{"compound": "tetragonal Cr6 Fe4 Ga15 Nb6 V9", "space_group": "P-4m2", "method": "ML-r2SCAN", "interband contribution to ε_2 at 0.75 eV": 42.0}
{"compound": "orthorhombic Al1 Ir5 Y6", "space_group": "Immm", "method": "ML-r2SCAN", "interband contribution to ε_2 at 0.75 eV": 77}
{"compound": "orthorhombic Au5 Cu1 Zn2", "space_group": "Amm2", "method": "ML-r2SCAN", "interband contribution to ε_2 at 0.75 eV": 46.0}
{"compound": "Sr3AlInGaSn", "space_group": "Pm", "method": "ML-r2SCAN", "interband contribution to ε_2 at 0.75 eV": 10.5}
{"compound": "tetragonal Au6 Co1 Hf1", "space_group": "P4/mmm", "method": "ML-r2SCAN", "interband contribution to ε_2 at 0.75 eV": 52}
{"compound": "TcZnSn4", "space_group": "I4/mcm", "method": "ML-r2SCAN", "interband contribution to ε_2 at 0.75 eV": 25.0}
{"compound": "Cu6GaGe", "space_group": "P-6m2", "method": "ML-r2SCAN", "interband contribution to ε_2 at 0.75 eV": 39.3}
{"compound": "orthorhombic Ba2 Ni3 Rh3 Si10 Sm2", "space_group": "Imma", "method": "ML-r2SCAN", "interband contribution to ε_2 at 0.75 eV": 34.6}
{"compound": "orthorhombic Ga1 V5", "space_group": "Cmmm", "method": "ML-r2SCAN", "interband contribution to ε_2 at 0.75 eV": 53}
{"compound": "rhombohedral Ba1 La1 Ni1", "space_group": "R-3m", "method": "ML-r2SCAN+rVV10", "interband contribution to ε_2 at 0.75 eV": 35.6}
{"compound": "orthorhombic Ag1 O8 Sc1 Te2", "space_group": "Cmmm", "method": "ML-r2SCAN", "interband contribution to ε_2 at 0.75 eV": 2.10}
{"compound": "Sr3CuNi9Pd8Pt2", "space_group": "Cmmm", "method": "ML-r2SCAN", "interband contribution to ε_2 at 0.75 eV": 49.8}
{"compound": "tetragonal Ga4 Hf1 Ir5 Pt5 Sc1", "space_group": "I4/mmm", "method": "ML-r2SCAN", "interband contribution to ε_2 at 0.75 eV": 32.1}
{"compound": "tetragonal Al5 Mn1 Sc1", "space_group": "P4/mmm", "method": "ML-r2SCAN", "interband contribution to ε_2 at 0.75 eV": 39.0}
{"compound": "tetragonal Ba3 O5 Ru1", "space_group": "P4/mmm", "method": "ML-r2SCAN", "interband contribution to ε_2 at 0.75 eV": 0.258}
{"compound": "Hf6MoAl", "space_group": "I4/mmm", "method": "ML-r2SCAN", "interband contribution to ε_2 at 0.75 eV": 56}
{"compound": "orthorhombic Ca1 Ge12 La1 Rh2", "space_group": "Pca2_1", "method": "ML-r2SCAN", "interband contribution to ε_2 at 0.75 eV": 41.4}
{"compound": "cubic Fe3 La6 Ni6 Sr5 Y3", "space_group": "Fm-3m", "method": "ML-r2SCAN", "interband contribution to ε_2 at 0.75 eV": 42.1}
{"compound": "orthorhombic Ag3 Ca4 Zn1", "space_group": "Pmm2", "method": "ML-r2SCAN", "interband contribution to ε_2 at 0.75 eV": 42.8}
{"compound": "monoclinic La1 Pt4 Ta1", "space_group": "C2/m", "method": "ML-r2SCAN", "interband contribution to ε_2 at 0.75 eV": 34.9}
{"compound": "monoclinic Bi1 S1 Sc2 Ti2", "space_group": "C2/m", "method": "ML-r2SCAN", "interband contribution to ε_2 at 0.75 eV": 32.1}
{"compound": "Y4AgTeSe2", "space_group": "R3m", "method": "ML-r2SCAN+rVV10", "interband contribution to ε_2 at 0.75 eV": 34.7}
{"compound": "Cu2Pt3La2", "space_group": "C2/m", "method": "ML-r2SCAN", "interband contribution to ε_2 at 0.75 eV": 40.9}
{"compound": "Ag5CuMg6", "space_group": "Cmmm", "method": "ML-r2SCAN", "interband contribution to ε_2 at 0.75 eV": 11.1}
{"compound": "hexagonal As1 Cr2 Se1", "space_group": "P-6m2", "method": "ML-r2SCAN", "interband contribution to ε_2 at 0.75 eV": 20.8}
{"compound": "monoclinic Fe4 Sc1 Zr2", "space_group": "C2/m", "method": "ML-r2SCAN+rVV10", "interband contribution to ε_2 at 0.75 eV": 49.8}
{"compound": "orthorhombic Ho4 Se2 Te1", "space_group": "Cmmm", "method": "ML-r2SCAN", "interband contribution to ε_2 at 0.75 eV": 35.8}
{"compound": "cubic Al3 Au1 Pd10 Sc1", "space_group": "P-43m", "method": "ML-r2SCAN", "interband contribution to ε_2 at 0.75 eV": 43.7}
{"compound": "tetragonal In5 Pt2", "space_group": "P4/mbm", "method": "ML-r2SCAN", "interband contribution to ε_2 at 0.75 eV": 54}
{"compound": "hexagonal Au2 Ba1 Ga9", "space_group": "P6/mmm", "method": "ML-r2SCAN", "interband contribution to ε_2 at 0.75 eV": 79}
{"compound": "hexagonal Al3 C2 Cu1 Ti3", "space_group": "P-62m", "method": "ML-r2SCAN", "interband contribution to ε_2 at 0.75 eV": 42.2}
{"compound": "orthorhombic Bi3 S4", "space_group": "Pbcn", "method": "ML-r2SCAN+rVV10", "interband contribution to ε_2 at 0.75 eV": 11.0}